Rough figures, taken from calculations and perturbed at random.

Approximate DFT-r2SCAN Eb (H_i[+] + O_i[0] -> (H_i–O_i)[+], positive = bound) for O at an interstitial site neighboring H at an interstitial site in 4H-carborundum: about 1.5 eV.
The approximate DFT-HSE06 functional places the Eb (EF at midgap, positive = bound) for As on Si's site next to Sb on Si's site in zinc-blende SiGe (F-43m, an ordered alloy) at about -0.6 eV.
Here the Eb (EF at midgap, positive = bound) for a Sr dopant on a Hf site neighboring a Sr dopant on a Hf site in monoclinic hafnium dioxide is given by approximate DFT-HSE06 as about -0.6 eV.
[approximate DFT-r2SCAN] The Eb (Nb_Ti[+] + H_i[+] -> (Nb_Ti–H_i)[2+], positive = bound) for Nb on Ti's site next to interstitial H in tetragonal SrTiO3 (I4/mcm) (remark: sensitive to the host's soft mode; the perfect host can distort, which the reference lacks) is about -0.46 eV.
The approximate DFT-HSE06 functional places the Eb (N_O[5+] + Va_O[2+] -> (N_O–Va_O)[7+], positive = bound) for a vacant O site neighboring a N dopant on an O site in m-hafnium dioxide (remark: the host may rearrange around N_O–v_O(+7); N_O–v_O(+7) may not be converged; N_O(+5) may not be converged) at about -1.01 eV.
The approximate DFT-HSE06 data give the Eb (Cl_C[+] + P_Si[+] -> (Cl_C–P_Si)[2+], positive = bound) for Cl on C's site next to P on Si's site in 4H-SiC (P63mc) as about 0.99 eV.
For a Si dopant on an Al site neighboring a Mg dopant on an Al site in rhombohedral perovskite lanthanum aluminum oxide, approximate DFT-HSE06 gives the Eb (Mg_Al[+] + Si_Al[+] -> (Mg_Al–Si_Al)[2+], positive = bound) as 0.4 eV.
Modelling F at an interstitial site neighboring a Mg dopant on a Si site in low quartz (silicon dioxide) (remark: Mg_Si–F_i(-1) can rearrange into a lower defect; Mg_Si–F_i can rearrange into a lower defect; the host may rearrange around Mg_Si(0); F_i can rearrange into a lower defect) with approximate PBE0, one finds that the Eb (Mg_Si[0] + F_i[-] -> (Mg_Si–F_i)[-], positive = bound) is about 1.35 eV.
If approximate DFT-HSE06 is used for H at an interstitial site neighboring F at an interstitial site in monoclinic indium gallium zinc oxide (P2/m, #10, ordered alloy phase) (remark: F_i can rearrange into a lower defect), the resulting Eb (F_i[0] + H_i[+] -> (F_i–H_i)[+], positive = bound) is about 0.62 eV.
Question: For H at an interstitial site neighboring a vacant O site in A-lanthanum(III) oxide, what is the Eb (Va_O[2-] + H_i[-] -> (Va_O–H_i)[3-], positive = bound) in approximate DFT-HSE06? Answer: 0.54 eV.
We report the approximate DFT-HSE06 Eb (EF at the VBM, positive = bound) for a Mg dopant on a Ga site neighboring a C dopant on a Ga site in gallium(III) nitride as about 1.18 eV.
Approximate DFT-HSE06 Eb (B_Si[-] + Mn_i[+] -> (B_Si–Mn_i)[0], positive = bound) for B on Si's site next to interstitial Mn in diamond cubic Si (Fd-3m): 0.8 eV.
For H at an interstitial site neighboring a Sc dopant on a Zr site in monoclinic zirconium oxide (P21/c, #14), we find the approximate DFT-HSE06 Eb (EF at the CBM, positive = bound) to be -0.37 eV.
With approximate PBE0, the Eb (Si_B[+] + Va_N[-] -> (Si_B–Va_N)[0], positive = bound) for a vacant N site neighboring a Si dopant on a B site in cubic boron nitride (F-43m, #216) (remark: v_N can rearrange into a lower defect) is about 4.48 eV.
For reference, the approximate PBE0 Eb (Mg_Al[0] + Mg_Al[0] -> (Mg_Al–Mg_Al)[0], positive = bound) for a Mg dopant on an Al site neighboring a Mg dopant on an Al site in alpha-aluminium oxide (R-3c, #167) is 0.23 eV.
The entry for Li at an interstitial site neighboring a N dopant on an O site in β-gallia records the approximate PBE0 Eb (N_O[+] + Li_i[+] -> (N_O–Li_i)[2+], positive = bound) as -0.6 eV.
Applied to a Ga dopant on an Al site neighboring a C dopant on an Al site in corundum (aluminium oxide), approximate DFT-r2SCAN gives the Eb (C_Al[3+] + Ga_Al[0] -> (C_Al–Ga_Al)[3+], positive = bound) as -0.01 eV.
